Estimates, from a fitted model

# ML-estimated static dielectric constant; ML-estimated high-frequency dielectric constant
SrZr(GeO3)3, 9.9 3.05
BeSnP1.7As0.3, 12.1 9.7
barium lutetium tantalate, 32.4 4.28
ErTa2GaSnO10, 19.3 4.34
Ba6TeCu3I6O8, 9.6 4.21
Sr2O3, 12.1 3.28
BaAg2As2O7, 11.4 3.39
Na2Co3P4O14, 7.7 2.73
SbTiAlO6, 20.0 4.42
Cs7TbCu2Cl14, 5.8 2.76
ZnGa1.31Al0.69O4, 9.7 3.39
Cd0.92Zn0.08As2, 17.0 11.1
Cs2NiTiO4, 9.9 3.32
CaMg3Te3Mo4O21, 12.2 4.00
YbTaSiO6, 16.7 3.56
Si3Bi2O9, 9.0 3.45
CsSb16I3O24, 18.0 4.85
Ba3ScNb3O12, 41.5 4.48
Sr2Co11H7O22, 11.7 5.4
Pb0.996Se0.7808S0.1952I0.028, 245 20.8
Au(FeS2)3, 14.9 11.5
ScMn2VSe6, 18.6 11.7
CaNiO2, 12.8 4.49
CaSiIr0.6Sn0.4O5, 11.1 3.49
Sr1.8Ca0.2TiO4, 47.6 4.43
KEu2Lu2Si2O10, 12.7 3.36
YbTiNbO6, 27.2 4.64
BaZrPb3O9, 22.7 4.77
Nb4ErCoO13, 28.5 5.4
RbAlS2, 7.4 3.54
GdMgB5O10, 8.2 2.91
BaBeH4O4, 8.8 2.72